1. O<sub>3</sub>ScTl in R-3c: ML-r2SCAN hole eff. mass (ab plane) 1.94 m_e
2. FIrO in R3m: ML-r2SCAN+rVV10 ZPVE 64.6 meV/atom
3. CrMg<sub>2</sub>Ni<sub>3</sub> in P6<sub>3</sub>/mmc: ML-r2SCAN reflectance at 450 nm 55.2 %
4. Ca<sub>2</sub>CoFeSi<sub>2</sub> in Pmn2<sub>1</sub>: ML-r2SCAN abs((N_↑ − N_↓)/(N_↑ + N_↓)) at E<sub>F</sub> 0.2 %
5. C<sub>8</sub>H<sub>17</sub>ClSr<sub>2</sub>Se<sub>3</sub>O<sub>2</sub>P in P-1: ML-r2SCAN with spin–orbit coupling conduction-electron spin splitting 0.0 meV
6. Ta<sub>0.95</sub>La<sub>0.05</sub>O<sub>x</sub> glass: ML-r2SCAN with HSE06's shift (remark: a learned potential made the glass; this method failed a lab check) refractive index (633 nm) 2.100
7. HfPdRhZn in P-3m1: ML-r2SCAN imaginary part of the interband dielectric function at 0.75 eV 40.9
8. Ca<sub>3</sub>Nb<sub>2</sub>O<sub>8</sub> in I-4: ML-r2SCAN energy separation to the next conduction band 0.06 eV
9. LuBiAl2O6 in Imm2: ML-r2SCAN largest shear component of the piezoelectric strain tensor 19.8 pC/N
10. junction between MgS and AlP<sub>0.25</sub>As<sub>0.75</sub> grown on GaAs(001): ML-HSE06 with spin–orbit coupling estimated energy gap of the first layer 4.52 eV
11. Cr7Mn2Se2 in Imm2: ML-r2SCAN B/G 1.38
12. Co<sub>2</sub>RhSi<sub>2</sub> in P4/mbm: ML-r2SCAN luminous transmittance of a 10 nm thick film 32.7 %
13. P63/mmc Nb4AlC3(0001) on Pnma Ca2GeO4(010): ML-r2SCAN+rVV10 interface dipole barrier 2.53 eV
14. BaO<sub>4</sub>SrZr in I4mm: ML-r2SCAN hole eff. mass (ab plane) 3.6 m_e
15. OSeSrZn in Cmcm: ML-HSE06 magnetization M 0.000 μB/atom
16. Ir6Sn5B2 in Immm: ML-r2SCAN average speed of sound 2.69 km s⁻¹
17. RhV<sub>6</sub>Zn in Pm-3: ML-r2SCAN absorption cross section per particle volume (C<sub>abs</sub>/V) for a small sphere immersed in water, 400 to 700 nm 11.0 μm²/μm³
18. Al<sub>7</sub>Ca<sub>6</sub> in R-3m: ML-r2SCAN elastic modulus c<sub>33</sub> 91 GPa
19. AgRhS<sub>2</sub> in R-3m: ML-r2SCAN longitudinal elastic wave velocity (v<sub>l</sub>) 4.76 km s⁻¹
20. RbLiZnSiO4 in P-1: ML-r2SCAN largest gap in the vibrational density of states (VDOS) 169 cm^-1
21. P-4m2 AlGaAs2(100) [zincblende (110)] on I23 Bi12SiO20(110): ML-r2SCAN+rVV10 interface dipole barrier 1.11 eV
22. Y3Mg4Zn2Ru6O3 in P-62m: ML-r2SCAN longitudinal elastic wave velocity (v<sub>l</sub>) 5.65 km s⁻¹
23. Au<sub>4</sub>Mg<sub>5</sub>Rh in P4/mmm: ML-r2SCAN elastic modulus c<sub>12</sub> 85 GPa
24. MoO3 in P21/m, at 300 K: ML-r2SCAN+rVV10 κ<sub>L</sub> along c 2.84 W/(m·K)